Surrogate-model predictions

* cubic MgAu (111) on cubic CoGa (110): ML-estimated r²SCAN+rVV10 work per unit area to separate the interface into two free surfaces 2.25 J/m^2
* rock-salt indium monotelluride (100) on rhombohedral AgScO₂ (011̄2): ML-estimated r²SCAN+rVV10 (remark: this method failed a lab check: work of separation) work per unit area to separate the interface into two free surfaces 0.65 J/m^2
* tetragonal Nb₅Se₄ (100) on orthorhombic platinum digermanide (010): ML-estimated r²SCAN+rVV10 work per unit area to separate the interface into two free surfaces 0.84 J/m^2
* cubic lithium selenide (111) on cubic indium phosphide (111)A: ML-estimated r²SCAN+rVV10 work per unit area to separate the interface into two free surfaces 0.7 J/m^2